| Crystal | Symmetry | System | Functional | Remark | Result |
|---|---|---|---|---|---|
| melt-quenched amorphous IGZO (Zn:Ga:In = 69:26:5) | - | - | ML-r2SCAN+rVV10 | a learned potential made the glass | formation energy -1.7 eV/atom |
| B6As | R-3m | Si on As's site | ML-DD-RSH-CAM | further charges may be stable | transition level above valence band (+1/0) 0.1 eV |
| Zn2MgS3 | Cc | point defect Zn_{S} | ML-DD-RSH-CAM | further charges may be stable | transition level above valence band (0/-1) 3.8 eV |
| TiAl(101)/InTaO4(010) stack | - | - | ML-r2SCAN+rVV10 with HSE06 band edges | - | electron barrier 1.1 eV |
| Bi4La3Sn3 | P3m1 | - | ML-r2SCAN+rVV10 | - | shear modulus 24 GPa |
| ZnV2O6 (zinc metavanadate) | Amm2 | - | ML-r2SCAN meta-GGA | - | electron effective mass 2.2 electron masses |
| Y5RbSe8 | C2/m | for T = 300 K | ML-r2SCAN meta-GGA | - | isotopically pure lattice thermal conductivity 1.2 W/(m K) |
| amorphous Zn65Ga20W15 oxide | - | - | ML-r2SCAN meta-GGA | a learned potential made the glass | static dielectric constant 13 |